Predictions of a model fitted to DFT.

We ran ML-HSE on C16H20O3S (Cc) (remark: without LO-TO splitting) and found that its highest-frequency Γ mode without LO–TO splitting is 3185 cm^-1.
When HfNPd6 (P6_3/mmc) is calculated with ML-r²SCAN, the estimated E_gap is 0.0 eV.